RbAs2Te3 (space group R-3m) by ML-DFT (r2SCAN) → Debye-averaged speed of sound 1.57 km s⁻¹
trigonal Ir₁₆Y₇SbO₄₈ (space group #162) by ML-DFT (r2SCAN) → Debye-averaged speed of sound 3.00 km s⁻¹
tetragonal strontium calcium magnesium antimonide Sr₅Ca₅Mg₂Sb₁₈ (space group #122) by ML-r2SCAN+rVV10 → Debye-averaged speed of sound 2.18 km s⁻¹
tetragonal yttrium thulium indium oxide Y₂TmInO (space group #123) by ML-DFT (r2SCAN) → Debye-averaged speed of sound 2.91 km s⁻¹
monoclinic Y₆Si₂AsS₃ (space group #12) by ML-DFT (r2SCAN) → Debye-averaged speed of sound 3.87 km s⁻¹
trigonal Rh₄Co₂Ga₃Cr₃Sc₈ (space group #156) by ML-DFT (r2SCAN) → Debye-averaged speed of sound 3.19 km s⁻¹
orthorhombic Y-Pt-Sn compound Y₂Pt₃Sn₃ (space group #47) by ML-DFT (r2SCAN) → Debye-averaged speed of sound 2.03 km s⁻¹
orthorhombic yttrium bismuth lutetium oxide Y₂BiLuO₇ (space group #74) by ML-DFT (r2SCAN) → Debye-averaged speed of sound 3.81 km s⁻¹
Sc9NbIn2N5 (space group Cmcm) by ML-DFT (r2SCAN) → Debye-averaged speed of sound 4.62 km s⁻¹
hexagonal WRh₄CuIn₂Y₁₃ (space group #186) by ML-DFT (r2SCAN) → Debye-averaged speed of sound 2.34 km s⁻¹
monoclinic AlCa₂SbTe₆ (space group #11) by ML-r2SCAN+U → Debye-averaged speed of sound 1.73 km s⁻¹
rhombohedral Fe-Ag compound FeAg₃ (space group #166) by ML-DFT (r2SCAN) → Debye-averaged speed of sound 2.13 km s⁻¹
orthorhombic tantalum niobium carbide TaNb₄C₅ (space group #71) by ML-DFT (r2SCAN) → Debye-averaged speed of sound 5.43 km s⁻¹
cubic FeBiSrBaO₆ (space group #216) by ML-r2SCAN+U → Debye-averaged speed of sound 3.80 km s⁻¹
orthorhombic cesium beryllium fluoride Cs₂BeF₄ (space group #62) by ML-DFT (r2SCAN) → Debye-averaged speed of sound 1.92 km s⁻¹
Zr3Ti3Ga2N2 (space group C2/m) by ML-DFT (r2SCAN) → Debye-averaged speed of sound 4.33 km s⁻¹
C6F18O8As2Zn (space group C2/c) by ML-r2SCAN+rVV10 → Debye-averaged speed of sound 1.81 km s⁻¹
Ba6MnIn6Cu2 (space group Cm) by ML-DFT (r2SCAN) → Debye-averaged speed of sound 1.76 km s⁻¹
tetragonal Y-Al-Rh compound Y₅Al₄Rh (space group #123) by ML-DFT (r2SCAN) → Debye-averaged speed of sound 2.90 km s⁻¹
cubic Cr-Co-Pt-Ga compound CrCoPtGa (space group #216) by ML-DFT (r2SCAN) → Debye-averaged speed of sound 2.58 km s⁻¹
triclinic K₂MgMnTe₄Pt (space group #2) by ML-r2SCAN+rVV10 → Debye-averaged speed of sound 1.57 km s⁻¹
tetragonal calcium rhodium platinum germanide Ca₂Rh₃PtGe₄ (space group #115) by ML-DFT (r2SCAN) → Debye-averaged speed of sound 2.25 km s⁻¹
Sr3La10Ga8Si4C14 (space group R-3m) by ML-DFT (r2SCAN) → Debye-averaged speed of sound 3.53 km s⁻¹
tetragonal scandium iridium silicide ScIr₂Si₂ (space group #139) by ML-DFT (r2SCAN) → Debye-averaged speed of sound 3.48 km s⁻¹
triclinic lanthanum rhodium aluminum phosphide La₂RhAl₃P₄ (space group #1) by ML-DFT (r2SCAN) → Debye-averaged speed of sound 3.53 km s⁻¹
tetragonal Zr-Ti-Rh compound ZrTi₃Rh₅ (space group #123) by ML-DFT (r2SCAN) → Debye-averaged speed of sound 2.64 km s⁻¹
tetragonal Fe₆CaSi₄B (space group #123) by ML-DFT (r2SCAN) → Debye-averaged speed of sound 4.37 km s⁻¹
orthorhombic Li-Ho compound Li₃Ho₂ (space group #18) by ML-DFT (r2SCAN) → Debye-averaged speed of sound 1.96 km s⁻¹
monoclinic yttrium lutetium scandium antimonide YLuSc₁₀Sb₁₂ (space group #12) by ML-r2SCAN+rVV10 → Debye-averaged speed of sound 2.99 km s⁻¹
monoclinic magnesium aluminum oxide Mg₃Al₂₄O₄₀ (space group #8) by ML-DFT (r2SCAN) → Debye-averaged speed of sound 6.14 km s⁻¹
cubic manganese silicide MnSi (space group #221) by ML-DFT (r2SCAN) → Debye-averaged speed of sound 4.45 km s⁻¹
tetragonal potassium neptunium sulfide K₄NpS₅ (space group #87) by ML-r2SCAN+rVV10 → Debye-averaged speed of sound 2.35 km s⁻¹